Estimated by a model fitted to DFT

B2 PrMg(110) deposited on cubic YPd3(100) by surrogate r²SCAN+rVV10 → work of separation per unit area 3.27 J m-2
orthorhombic AlGaN2(110) [wurtzite (10-10)] deposited on hexagonal ZnO(10-10) by surrogate r²SCAN+rVV10 → work of separation per unit area 3.5 J m-2
cubic ScS(100) deposited on cubic NaF(100) by surrogate r²SCAN+rVV10 (remark: this method failed a lab check: work of separation) → work of separation per unit area 0.26 J m-2
Chevrel-phase Mo3Te4(10-11) deposited on TiO2(110) (P42/mnm) by surrogate r²SCAN+rVV10 (remark: this method failed a lab check: work of separation) → work of separation per unit area 0.27 J m-2
Sr(001)–ScB2(10−11) interface by surrogate r²SCAN+rVV10 (remark: this method has passed no lab check, and failed one on pairs that react) → interface separation energy 1.62 J m-2
I4/mcm W2B(001) on Pm-3m MgAu(111) by surrogate r²SCAN+rVV10 → work of separation per unit area 3.22 J m-2
Li(110)–PbO(001) interface by surrogate r²SCAN+rVV10 (remark: this method failed a lab check: a work of adhesion's change between two substrates) → interface separation energy 0.47 J m-2
rhombohedral RbHoO2(10-11) deposited on trigonal Nd2O2S(0001) by surrogate r²SCAN+rVV10 → work of separation per unit area 0.87 J m-2